Surrogate-model predictions

[ML-r²SCAN+rVV10] hexagonal Nb2GaC(0001)/orthorhombic LaLuO3(100) interface (remark: this method failed a lab check: work of separation): work of separation = 2.12 J m-2
[ML-r²SCAN+rVV10] I41/amd YSi2(103) on Fm-3m Rh2P(100): work of separation = 5.09 J m-2
[ML-r²SCAN+rVV10] orthorhombic NiGe(101)/rhombohedral RbYS2(0001) interface (remark: this method failed a lab check: work of separation): work of separation = 0.37 J m-2
[ML-r²SCAN+rVV10] orthorhombic LaGaO3(100)/rhombohedral LaAlO3(11-20) interface: work of separation = 3.47 J m-2
[ML-r²SCAN+rVV10] cubic V3Si(110)/cubic LaH2(110) interface: work of separation = 2.22 J m-2
[ML-r²SCAN+rVV10] Cmme Pb2OClF(010) on Pnma NdScO3(101): work of separation = 0.88 J m-2
[ML-r²SCAN+rVV10] cubic Ba3SnO(110)/cubic NbRuSb(110) interface (remark: this method failed a lab check: work of separation): work of separation = 1.26 J m-2
[ML-r²SCAN+rVV10] Fm-3m NiSi2(111) on Pm-3m PrCd(111): work of separation = 2.38 J m-2
[ML-r²SCAN+rVV10] orthorhombic Cr3C2(100)/cubic CsPbCl3(100) interface (remark: this method failed a lab check: work of separation): work of separation = 1.76 J m-2
[ML-r²SCAN+rVV10] B1 NdTe(100)/cubic CeO2(111) interface (remark: this method failed a lab check: work of separation): work of separation = 1.46 J m-2
[ML-r²SCAN+rVV10] CsCl-type TbMg(111)/orthorhombic SrCaSn(100) interface (remark: this method failed a lab check: work of separation): work of separation = 1.34 J m-2
[ML-r²SCAN+rVV10] cubic Si(100)/PuBr3-type DyCl3(001) interface: work of separation = 0.3 J m-2
[ML-r²SCAN+rVV10] I4/mcm Co2B(101) on R-3m PtTe(0001): work of separation = 1.69 J m-2
[ML-r²SCAN+rVV10] tetragonal InGaAs2(112) [zincblende (110)]/orthorhombic Pb2OClF(010) interface: work of separation = 0.53 J m-2
[ML-r²SCAN+rVV10] I4/mcm W2B(001) on P4/nmm HfSiS(001): work of separation = 2.78 J m-2
[ML-r²SCAN+rVV10] cubic BaS(100)/tetragonal Sr4As2O(101) interface: work of separation = 0.75 J m-2
[ML-r²SCAN+rVV10] Pb(001) deposited on Ta-terminated Ta2AlC(0001) (remark: this method has passed no lab check, and failed one on pairs that react): work of separation = 2.55 J m-2
[ML-r²SCAN+rVV10] body-centered cubic Ta(110)/rhombohedral RbHoS2(11-20) interface (remark: this method failed a lab check: work of separation): work of separation = 1.65 J m-2
[ML-r²SCAN+rVV10] cubic PrH2(111)/rhombohedral Y2C(0001) interface: work of separation = 1.38 J m-2
[ML-r²SCAN+rVV10] γ-Ni(100)/tetragonal Cu2HgGeS4(103) interface (remark: this method failed a lab check: work of separation): work of separation = 2.6 J m-2
[ML-r²SCAN+rVV10] CsCl-type TiRe(110)/B32 LiGa(111) interface: work of separation = 2.69 J m-2
[ML-r²SCAN+rVV10] face-centered cubic Rh(110)/orthorhombic Sr3P4(100) interface (remark: this method failed a lab check: work of separation): work of separation = 3.63 J m-2
[ML-r²SCAN+rVV10] rhombohedral Bi(0001)/orthorhombic Nb2B3(111) interface: work of separation = 1.47 J m-2
[ML-r²SCAN+rVV10] hexagonal Pd2Ge(10-10)/hexagonal ZrNi3(10-10) interface: work of separation = 3.53 J m-2
[ML-r²SCAN+rVV10] orthorhombic TiGe2(111)/hexagonal Zr5Al3C(10-11) interface: work of separation = 3.4 J m-2
[ML-r²SCAN+rVV10] hexagonal LaCu2(10-11)/CuAu-type NbIr(101) interface: work of separation = 2.86 J m-2
[ML-r²SCAN+rVV10] cubic Ir(100)/tetragonal AgGaS2(110) interface (remark: this method failed a lab check: work of separation): work of separation = 2.57 J m-2
[ML-r²SCAN+rVV10] trigonal MgI2(0001)/antifluorite K2Te(111) interface: work of separation = 0.15 J m-2
[ML-r²SCAN+rVV10] Im-3m Na(110) on Im-3m Ta(100): work of separation = 1.14 J m-2
[ML-r²SCAN+rVV10] trigonal Ti3O(10-10)/cubic Ge(111) interface (remark: this method failed a lab check: work of separation): work of separation = 3.01 J m-2
[ML-r²SCAN+rVV10] monoclinic NbAs2(20-1)/body-centered cubic V(100) interface: work of separation = 3.81 J m-2
[ML-r²SCAN+rVV10] body-centered cubic K(110)/rhombohedral NaLuS2(10-14) interface (remark: this method failed a lab check: work of separation): work of separation = 0.39 J m-2